{"compound": "CaZnCr2Ge2Sb", "space_group": "Cmme", "method": "ML-DFT (r2SCAN)", "ε″ (interband, 1.25 eV)": 19.4}
{"compound": "Sc2Cu4Ge5Mo2", "space_group": "C2/m", "method": "ML-DFT (r2SCAN)", "ε″ (interband, 1.25 eV)": 27.3}